Estimated by a model fitted to DFT

Mo migration by the interstitial mechanism in Al2O3 (C2/m) (θ-phase, charge +1) was studied in ML-predicted HSE06, where its migration barrier equals 0.64 eV.